compound  theory  remark  energy per unit area required to separate the layers [J m-2]
bilayer TaFeTe4  ML-r2SCAN+rVV10  this method failed a lab check  0.360
two-layer NiPS$_{3}$ slab  ML-r2SCAN+rVV10  this method failed a lab check  0.276
two-layer LuS$_{2}$ slab  ML-r2SCAN+rVV10  this method failed a lab check  0.357
two-layer PbSe$_{2}$ slab  ML-r2SCAN+rVV10  this method failed a lab check  0.336
two-layer ScAgC$_{2}$Se$_{6}$ slab  ML-r2SCAN+rVV10  this method failed a lab check  0.274
two-layer CuZn$_{2}$TeH$_{2}$Br slab  ML-r2SCAN+rVV10  this method failed a lab check  0.286
two-layer YGaI slab  ML-r2SCAN+rVV10  this method failed a lab check  0.236
two-layer Na$_{2}$Pt(OH)$_{6}$ slab  ML-r2SCAN+rVV10  this method failed a lab check  0.620
two-layer TiTeSe slab  ML-r2SCAN+rVV10  this method failed a lab check  0.331
two-layer InOBr slab  ML-r2SCAN+rVV10  this method failed a lab check  0.214
two-layer ThTe$_{3}$ slab  ML-r2SCAN+rVV10  this method failed a lab check  0.294
two-layer NbCl$_{3}$ slab  ML-r2SCAN+rVV10  this method failed a lab check  0.208